- Ta$_{5}$Ge$_{3}$B [No. 193]: ML-r²SCAN ħω_p (r²SCAN) 3.6 eV
- interface between CuIr and a-Al$_{2}$O$_{3}$: ML-r²SCAN (remark: a learned potential made the glass; this method failed a lab check) metal gate effective work function 4.4 eV
- solid solution of aluminum in tungsten at a temperature of 900 K: ML-r²SCAN grain-boundary segregation free energy ΔG$_{seg}$ -0.5 eV
- Na3Li6GdLu2As4P2 [P-1]: ML-r²SCAN ε(0) 23
- BeO(10$\bar{1}$0)/Ge(100) junction: ML-r²SCAN+rVV10 with HSE06 band edges valence band lineup (BeO measured from Ge) -4.6 eV
- As$_{6}$O$_{7}$ [No. 5], (001) slab: ML-r²SCAN+U+rVV10 ionization potential 5.9 eV
- K2MnS2 [Ibam], (130) surface, from the bulk band edges: ML-HSE ionization potential 3.4 eV
- Co$_{55}$Fe$_{31}$Zr$_{14}$ metallic glass: ML-r²SCAN (remark: a learned potential made the glass; the modulus is about 15% above a fully relaxed glass's) elastic modulus 141 GPa
- hexagonal C(0001)/Li$_{2}$O(111) stack: ML-r²SCAN+rVV10 with HSE06 band edges (remark: this method failed a lab check) n-type Schottky barrier height 5.4 eV
- SrPd5 [P4/n], (001) surface: ML-r²SCAN surface energy σ 1.4 J m⁻²
- CuNiAs$_{2}$O$_{7}$ [No. 14]: ML-HSE predicted VBM–CBM gap 3.9 eV
- Mg$_{8}$Zn$_{8}$Te$_{2}$Se$_{7}$S$_{7}$ [No. 4]: ML-DD-RSH-CAM with spin-orbit coupling predicted VBM–CBM gap 3.6 eV
- ScIrCuAl [No. 216]: ML-r²SCAN plasma frequency ω$_{p}$ 5.4 eV
- TaPaRb2O6 [P4mm, #99], Ba_{Rb}: ML-DD-RSH-CAM (remark: further charges may be stable) E(+/0) - E$_{VBM}$ 4.9 eV
- LiNO3 [R-3c], (10-14) surface: ML-r²SCAN ionization potential 7.3 eV
- Rh(001) deposited on Nb-ended NbB$_{2}$(0001): ML-r²SCAN+rVV10 (remark: this method failed a lab check) W$_{sep}$ 6.3 J m⁻²